Estimates, from a fitted model

# ML-estimated ionization potential [eV]; ML-estimated E_g [eV]
AuHg2I7: 6.43 1.7
Ge0.15Si0.85F4 (Pa-3): 11.95 10.1
TiCl0.6Br2.4: 6.17 1.7
BaK2O6Si2: 5.40 6.1
Zn1.34Sn0.66N2: 5.69 1.4
SeSn2Te: 4.95 0.42
AlAs2Y: 5.04 1.3
Sb0.01Si0.99: 5.08 1.1
Zr3As0.4N3.6: 4.42 1.5
HSbSe: 5.16 1.5
Al0.22Ga0.78N (F-43m): 6.62 3.8
FePSe: 5.49 0.29
Be2P2Sr: 4.18 1.6
CaMg2P2: 4.58 2.1
AsF9Te: 10.11 5.4
Eu2MoN4: 4.22 1.6
Ba2GaNSn: 2.96 0.42
Zn1.09Sn0.91O2: 5.76 2.4
Cs3Mg3Na6P2Sb3: 2.10 1.1